Machine-learning estimates, not calculations

tetragonal Mo5Ge3(110)/cubic NaBr(110) / estimated r²SCAN+rVV10 (remark: this method failed a lab check: work of separation) / W_sep 0.7 J m⁻²
cubic SrCl2(111)/ε-GaSe(0001) / estimated r²SCAN+rVV10 / W_sep 0.2 J m⁻²
Cmcm ZrSi2(001) on P4/mmm CoPt(100) / estimated r²SCAN+rVV10 / W_sep 4 J m⁻²
cubic Rb2O(110)/cubic antiperovskite Ca3PN(110) / estimated r²SCAN+rVV10 / W_sep 1.1 J m⁻²
cubic MgAu(100)/α-Pa(110) / estimated r²SCAN+rVV10 / W_sep 3 J m⁻²
orthorhombic SrSn(010)/CaCu5-type ThIr5(10-10) / estimated r²SCAN+rVV10 / W_sep 2.4 J m⁻²
Fm-3m Ir(110) on Fm-3m Pt(111) / estimated r²SCAN+rVV10 / W_sep 4.7 J m⁻²
orthorhombic Ag2SO4(001)/orthorhombic SrCO3(100) / estimated r²SCAN+rVV10 / W_sep 0.8 J m⁻²
hexagonal ZnO(10-10)/enargite-type Cu3PSe4(110) / estimated r²SCAN+rVV10 / W_sep 0.7 J m⁻²
Al(001)/Sn-ended 211 MAX-type Ti2SnC(0001) stack / estimated r²SCAN+rVV10 (remark: this method has passed no lab check, and failed one on pairs that react) / W_sep 1.8 J m⁻²
bcc K(110)/tetragonal Hf3Te2(001) / estimated r²SCAN+rVV10 / W_sep 0.6 J m⁻²
P4/nmm ZrS(001) on Pm-3m LaZn(110) / estimated r²SCAN+rVV10 / W_sep 1.3 J m⁻²
hexagonal Re(0001)/cubic ScPt(110) / estimated r²SCAN+rVV10 / W_sep 3.5 J m⁻²
B27-TiB(001)/cubic PdCu3(110) / estimated r²SCAN+rVV10 / W_sep 3.9 J m⁻²
cubic ScNiSb(110)/enargite Cu3AsS4(010) / estimated r²SCAN+rVV10 / W_sep 1.9 J m⁻²
perovskite GdScO3(100)/rhombohedral KErTe2(10-14) / estimated r²SCAN+rVV10 / W_sep 0.8 J m⁻²
Cr(110)/Si-ended caesium chloride-type RuSi(111) stack / estimated r²SCAN+rVV10 (remark: this method has passed no lab check, and failed one on pairs that react) / W_sep 3.8 J m⁻²
orthorhombic Bi2SiO5(110)/TiO2(112) (I41/amd) / estimated r²SCAN+rVV10 / W_sep 0.6 J m⁻²
monoclinic Ta6S(100)/cubic Ge(111) / estimated r²SCAN+rVV10 (remark: this method failed a lab check: work of separation) / W_sep 2.7 J m⁻²
half-Heusler LiAlGe(110)/tetragonal Pb2ZrTiO6(110) [perovskite (100)] / estimated r²SCAN+rVV10 / W_sep 1.3 J m⁻²
rhombohedral GaBO3(10-14)/cubic RbCl(100) / estimated r²SCAN+rVV10 / W_sep 0.4 J m⁻²
C40 TaGe2(10-10)/zinc-blende ZnTe(110) / estimated r²SCAN+rVV10 (remark: this method failed a lab check: work of separation) / W_sep 1.1 J m⁻²
P63/mmc Os(10-10) on Pnma IrSi(101) / estimated r²SCAN+rVV10 / W_sep 4.5 J m⁻²
P4/mmm FePt(100) on P21/c Sr2B2O5(001) / estimated r²SCAN+rVV10 (remark: this method failed a lab check: work of separation) / W_sep 1.3 J m⁻²
rhombohedral AlF3(0001)/trigonal GaAsO4(0001) / estimated r²SCAN+rVV10 / W_sep 1.7 J m⁻²
rhombohedral Ti5Al2C3(0001)/orthorhombic RuAs2(010) / estimated r²SCAN+rVV10 (remark: this method failed a lab check: work of separation) / W_sep 4.4 J m⁻²
rhombohedral Sr2NBr(0001)/loellingite FeAs2(010) / estimated r²SCAN+rVV10 / W_sep 0.4 J m⁻²
hexagonal Re(10-10)/cubic RbCaF3(100) / estimated r²SCAN+rVV10 (remark: this method failed a lab check: work of separation) / W_sep 0.8 J m⁻²
tetragonal W2B(211)/tetragonal CuGaTe2(103) / estimated r²SCAN+rVV10 (remark: this method failed a lab check: work of separation) / W_sep 2.3 J m⁻²
rhombohedral B(10-11)/α-SeO2(100) / estimated r²SCAN+rVV10 / W_sep 2.9 J m⁻²
Cu(111)/wolframite-type ZnWO4(010) stack / estimated r²SCAN+rVV10 (remark: this method failed a lab check: a work of adhesion's change between two substrates) / W_sep 0.8 J m⁻²
tetragonal MoO2(100)/cubic V3Sb(110) / estimated r²SCAN+rVV10 / W_sep 4.1 J m⁻²